# Learned estimates of DFT results for materials that may not exist (not calculations)

ML-r2SCAN+rVV10 run on SrSe(100) (Fm-3m)/NbSe2(0001) (P63/mmc) interface (remark: this method failed a lab check) finished: work of separation W_sep = 0.44 J/m²
ML-r2SCAN with hybrid band edges run on amorphous Sr0.5Tm0.5O1.71N0.19 on GaN (remark: a learned potential made the glass; this method failed a lab check; 4f levels left out) finished: conduction-band offset ΔEc (Sr0.5Tm0.5O1.71N0.19 relative to GaN) = 1.53 eV
an ML model of a dielectric-dependent hybrid + SOC run on β-Al1.25In0.25Ga0.5O3/β-(AlxGa1−x)2O3 (x = 0.125) heterojunction, strained to β-Ga2O3 (001) (remark: this method failed a lab check) finished: VBO (β-Al1.25In0.25Ga0.5O3 − β-Al0.25Ga1.75O3) = -0.22 eV
ML-r2SCAN run on hexagonal Mg4BPt8C (P63mc, #186) finished: ωp = 3.30 eV
ML-r2SCAN+rVV10 with HSE06 band edges run on CaS (Fm-3m), Ca vacancy, in the growth that favours it most (remark: further charges may be stable) finished: formation energy with the Fermi level at midgap = 1.32 eV
ML-r2SCAN+rVV10 run on bilayer AuGaS3 (remark: this method failed a lab check) finished: ideal work of separation = 0.268 J/m²
ML-r2SCAN+rVV10 run on tetragonal Mn2SnLa4 (I-42d, #122) finished: formation energy per atom = -0.24 eV atom⁻¹
ML-r2SCAN run on tetragonal FeTa2 (I4/mmm, #139), (001) surface finished: E_vac − EF = 4.12 eV